Crystal & Method & Remark & Ideal work of separation [J m⁻²] \\
\hline
BL HfTeS & ML-r2SCAN+rVV10 & this method failed a lab check & 0.28 \\
BL Nb₂CS₂ & ML-r2SCAN+rVV10 & this method failed a lab check & 0.38 \\
BL P₂O₃ & ML-r2SCAN+rVV10 & this method failed a lab check & 0.21 \\
BL LuScTe₃ & ML-r2SCAN+rVV10 & this method failed a lab check & 0.28 \\